Approximate values from a learned model.

ML-hybrid DFT (HSE06) run on RbRa2ReO6 (Fm-3m, no. 225) finished: predicted least direct gap with spin-orbit coupling = 3.44 eV
ML-DFT (r2SCAN) run on Mg5Au3Sn (P6_3/mcm, no. 193) finished: interband ε2 (1 eV) = 70
ML-DFT (r2SCAN) run on V2NiPd6 (Fmmm, no. 69) finished: Debye temperature = 362 K
ML-r²SCAN+rVV10 run on Tl2ZrBr5F (I4mm, no. 107) finished: hole mass (in the ab plane) = 0.91 m_e
ML-DFT (r2SCAN) run on SrGa6 (P4/nbm, no. 125) finished: rms Fermi velocity = 8.9 ×10⁵ m/s
ML-DFT (r2SCAN) run on VFePtIn (I-4m2, no. 119) finished: longitudinal sound speed = 4.54 km/s
ML-r²SCAN + SOC run on BaTi(VO4)2 (P2_1/c, no. 14) finished: r2SCAN gap with the coupling = 3.00 eV
ML-DFT (r2SCAN) run on Hf3VSn6Pd18Au20 (Cmmm, no. 65) finished: absorption of a small sphere in water (700 to 1350 nm) = 4.46 μm²/μm³